Estimated by a model fitted to DFT

{"compound": "CuPd(110) on CaCO3(10−14) (calcite structure)", "method": "ML-predicted r²SCAN+rVV10", "remark": "this method failed a lab check: a work of adhesion's change between two substrates", "ideal work of separation [J m⁻²]": 0.73}
{"compound": "quartz-type GeO2(0001) with a Na(110) overlayer", "method": "ML-predicted r²SCAN+rVV10", "remark": "this method failed a lab check: a work of adhesion's change between two substrates", "ideal work of separation [J m⁻²]": 0.77}
{"compound": "film of ScAlO3(110) on Mg4Nb2O9(0001)", "method": "ML-predicted r²SCAN+rVV10", "ideal work of separation [J m⁻²]": 1.75}
{"compound": "film of SiC(110) (F-43m) on BaF2(111)", "method": "ML-predicted r²SCAN+rVV10", "ideal work of separation [J m⁻²]": 1.16}